rhombohedral Ga2Ge2Si3Sn2 (space group R-3m) by ML-DFT (r2SCAN) → mean sound speed 3.36 km/s